Within ML-r²SCAN with HSE06 band edges, interstitial H in Sc2W3O12 (Pbcn) (in the growth that favours it most) (remark: further charges may be stable) is found to have a formation energy with Fermi level at valence band top (charge -1) of 6.60 eV.

BaZr(BS3)2 (Ccc2) was studied in ML-r²SCAN, where its zero point energy equals 55.9 meV/atom.

Within ML-r²SCAN, Ca3Na3Se8 (Immm) is found to have a daylight through a 10 nm film of 90 %.

Within ML-r²SCAN, SrPtAuIn (R3m) is found to have a Poisson ratio of 0.314.

NaTlZrBr6 (P-31c) was studied in ML-r²SCAN+rVV10 shifted to the HSE06 gap, where its efficiency of an ideal solar cell 0.5 μm thick by direct absorption equals 2.9 %.

Within ML-r²SCAN, Co5RuGa6 (Cmmm) is found to have a lowest plasma frequency of 3.19 eV.

Hf2Mn3Au (Pmma) was studied in ML-r²SCAN, where its log moment slope with log volume equals 1.05.

Within ML-r²SCAN, FrRb2PuO4 (Immm) is found to have an electron density of states mass of 12.7 m_e.

In2GeF6 (P63mc) was studied in ML-r²SCAN shifted to the HSE06 gap, where its refractive index at long wavelengths equals 1.77.

Ca2Al5F19 (P-1) was studied in ML-r²SCAN, where its predicted gap slope with log volume equals -5.28 eV.

MgHf3Mn4 (R-3m) was studied in ML-r²SCAN, where its magnetisation equals 0.762 T.

Within ML-r²SCAN, AlGaB2Pb2O8 (Ibam) is found to have a vibrational free energy (1000 K) of -189 meV/atom.

MgTi2O5 (P63/mmc) was studied in ML-r²SCAN, where its density equals 3.47 g/cm³.

Cs2CuTa (Cmcm) was studied in ML-HSE06+D3, where its net moment equals 0.000 μB per atom.

NaSrBr2Cl (Cmcm) was studied in ML-r²SCAN+rVV10 shifted to the HSE06 gap, where its refractive index at long wavelengths equals 1.73.

Within ML-r²SCAN, Cd4GeS6 (P-1) is found to have a mean sound speed of 2.23 km/s.